Estimates for ideal, clean interfaces

compound  method  remark  W_sep [J m⁻²]
monoclinic Pd7Se2(001) on fcc silver(100)  ML-r2SCAN+rVV10  -  2.11
cubic FeNi3(100) on hexagonal holmium(0001)  ML-r2SCAN+rVV10  -  4.01
P63/mmc Hf(0001) on Cmcm VB(111)  ML-r2SCAN+rVV10  -  4.58
CuPd(110) bonded to silica(101) (α-cristobalite type)  ML-r2SCAN+rVV10  this method failed a lab check: a work of adhesion's change between two substrates  0.35
hexagonal palladium silicide (10-10) on δ-Ni2Si(101)  ML-r2SCAN+rVV10  -  3.27
fcc rhodium(100) on cubic scandium oxide (100)  ML-r2SCAN+rVV10  this method failed a lab check: work of separation  1.7
rhombohedral KYS2(10-11) on tetragonal tin dioxide (100)  ML-r2SCAN+rVV10  -  0.67
P63/mcm Hf5Ge3(10-10) on I-4 Zr3Te(110)  ML-r2SCAN+rVV10  -  3.76